Machine-learning estimates, not calculations

Compound  Theory  Remark  Work of separation [J/m²]
C2/m Nb6C5(11-1) on Cmmm Ta5B6(010)  ML-predicted r²SCAN+rVV10  -  4.04
MgPSe3(0001) [R-3]/6H SiC(0001)A interface  ML-predicted r²SCAN+rVV10  -  0.56
NdSe(100) [Fm-3m]/Ti2AlC(0001) [P63/mmc] interface  ML-predicted r²SCAN+rVV10  -  2.17
NiF2(100) [P42/mnm]/Tm2O2S(01-11) [P-3m1] interface  ML-predicted r²SCAN+rVV10  -  0.82
I-42d CdSnP2(110) on P4/nmm PrSF(001)  ML-predicted r²SCAN+rVV10  -  0.62
Al(001) on V-ended SrVO3(001) (cubic perovskite structure)  ML-predicted r²SCAN+rVV10  this method has passed no lab check, and failed one on pairs that react  1.59
P42/mnm GeO2(100) on R-3m Ba3V2O8(01-15)  ML-predicted r²SCAN+rVV10  -  0.75
P63/mmc Ru(10-11) on Pm-3m YAg(100)  ML-predicted r²SCAN+rVV10  -  4.01
Im-3m Nb(110) on Im-3m Cr(100)  ML-predicted r²SCAN+rVV10  -  3.31
FeF2(001) [P42/mnm]/Ba4Sb2O(001) [I4/mmm] interface  ML-predicted r²SCAN+rVV10  -  1.4
MnAl(201) [P4/mmm]/LaAsTe(001) [Pnma] interface  ML-predicted r²SCAN+rVV10  this method failed a lab check: work of separation  1.5
Ti2O(01-11) [P-3m1]/Sn2S3(001) [Pnma] interface  ML-predicted r²SCAN+rVV10  this method failed a lab check: work of separation  2.41
I41md NbAs(001) on P4/nmm ThOTe(001)  ML-predicted r²SCAN+rVV10  this method failed a lab check: work of separation  1.68
Ta(110) [Im-3m]/CaCN2(11-20) [R-3m] interface  ML-predicted r²SCAN+rVV10  this method failed a lab check: work of separation  1.24
ZrB12(110) [Fm-3m]/TeO3(01-12) [R-3c] interface  ML-predicted r²SCAN+rVV10  this method failed a lab check: work of separation  4.95
V3B4(001) [Immm]/TbNiSb(100) [F-43m] interface  ML-predicted r²SCAN+rVV10  this method failed a lab check: work of separation  3.07
TiC(100) [Fm-3m]/CdS(110) [F-43m] interface  ML-predicted r²SCAN+rVV10  this method failed a lab check: work of separation  0.66
Pd(100) [Fm-3m]/Ag2ZnSiO4(010) [Pc] interface  ML-predicted r²SCAN+rVV10  this method failed a lab check: work of separation  1.73
Ti2InN(10-10) [P63/mmc]/PtCoO2(01-12) [R-3m] interface  ML-predicted r²SCAN+rVV10  -  2.25
BaO(100) [Fm-3m]/InGaSb2(001) [P-4m2] [zincblende (100)] interface  ML-predicted r²SCAN+rVV10  -  0.77
HoTe(100) [Fm-3m]/CdTe(100) [F-43m] interface  ML-predicted r²SCAN+rVV10  this method failed a lab check: work of separation  0.63
Th(111) [Fm-3m]/ScCl3(0001) [R-3] interface  ML-predicted r²SCAN+rVV10  this method failed a lab check: work of separation  0.54
Zr2Ni(110) [I4/mcm]/Ga2O3(10-11) [R-3c] interface  ML-predicted r²SCAN+rVV10  this method failed a lab check: work of separation  3.98
MoP2(021) [Cmc21]/TiSi2(111) [Fddd] interface  ML-predicted r²SCAN+rVV10  -  2.39
ZrMo2(110) [Fd-3m]/FePt(100) [P4/mmm] interface  ML-predicted r²SCAN+rVV10  -  5.39
YbHg(110) [Pm-3m]/VN(100) [Fm-3m] interface  ML-predicted r²SCAN+rVV10  -  1.71
TlAgTe(001) [Pnma]/GeTe(111) [Fm-3m] interface  ML-predicted r²SCAN+rVV10  -  0.57
TiSi2(001) [Cmcm]/PdGe(101) [Pnma] interface  ML-predicted r²SCAN+rVV10  -  2.4
Au(111) [Fm-3m]/BaTiF6(11-20) [R-3m] interface  ML-predicted r²SCAN+rVV10  this method failed a lab check: work of separation  0.32
Ca(110) [Fm-3m]/MoN(10-10) [P63mc] interface  ML-predicted r²SCAN+rVV10  -  2.17
Pm-3m YPt3(110) on I4/mmm Tb2O2Te(103)  ML-predicted r²SCAN+rVV10  this method failed a lab check: work of separation  2.15
Cu2SnTe3(010) [Imm2]/YMg(110) [Pm-3m] interface  ML-predicted r²SCAN+rVV10  -  1.58